Estimates, from a fitted model

For each compound: ML-estimated band gap [eV]; ML-estimated Debye θ [K]
MgBaSbCl: 1.63 238
Li0.5Cu0.5Ge2N3: 2.52 564
CrGdSr3O6: 3.07 435
Tl0.95K0.05LaSe2: 1.89 170
AgGa2RbTe4: 1.06 153
Sc2Zn0.75Cd0.25Se4: 1.44 254
AuNaS2: 1.59 176
CrAs2Br2O11: 2.63 268
Ga4HfGe2C4: 1.00 410
Ag4ZrSe4: 1.39 161
InP0.82Sb0.18: 0.93 271
RbB2H3O5: 6.68 321
Zr0.987Hf0.013TeSe: 0.43 200
In2SrGeS6: 2.78 244
WNa2SO6: 4.38 308
Be0.3Zn0.7Se: 3.35 307